Learned estimates of DFT results for real and hypothetical materials (not first-principles results)

## amorphous Si42Mg36Ti22 oxide
ML-r2SCAN with HSE06's shift results
remark: a learned potential made the glass; this method failed a lab check
estimated Eg (Tauc): 4.53 eV

## amorphous Mo67Si21Hf12 oxynitride with 15% N
ML-r2SCAN with HSE06's shift results
remark: a learned potential made the glass; this method failed a lab check
estimated Eg (Tauc): 3.60 eV

## amorphous Al78Li12Ti10 oxide
ML-r2SCAN with HSE06's shift results
remark: a learned potential made the glass; this method failed a lab check
estimated Eg (Tauc): 4.43 eV

## glassy 61HfO2·33ZrO2·6TiO2
ML-r2SCAN with HSE06's shift results
remark: a learned potential made the glass; this method failed a lab check
estimated Eg (Tauc): 4.64 eV

## amorphous Ti61Si20La11Hf8 oxide
ML-r2SCAN with HSE06's shift results
remark: a learned potential made the glass; this method failed a lab check
estimated Eg (Tauc): 4.25 eV

## glassy 85SiO2·15SnO2
ML-r2SCAN with HSE06's shift results
remark: a learned potential made the glass; this method failed a lab check
estimated Eg (Tauc): 5.03 eV

## glassy Ge23Si5Se72
ML-r2SCAN with HSE06's shift results
remark: a learned potential made the glass; this method failed a lab check
estimated Eg (Tauc): 1.73 eV

## glassy Sn14Ge55Se31
ML-r2SCAN with HSE06's shift results
remark: a learned potential made the glass; this method failed a lab check
estimated Eg (Tauc): 0.44 eV

## amorphous Al86Zr14 oxide
ML-r2SCAN with HSE06's shift results
remark: a learned potential made the glass; this method failed a lab check
estimated Eg (Tauc): 5.63 eV

## glassy Sb58Te29Se13
ML-r2SCAN with HSE06's shift results
remark: a learned potential made the glass; this method failed a lab check
estimated Eg (Tauc): 0.43 eV

## amorphous Ta56Ti40La4 oxide
ML-r2SCAN with HSE06's shift results
remark: a learned potential made the glass; this method failed a lab check
estimated Eg (Tauc): 4.30 eV

## glassy Ge19P11Te43S27
ML-r2SCAN with HSE06's shift results
remark: a learned potential made the glass; this method failed a lab check
estimated Eg (Tauc): 0.85 eV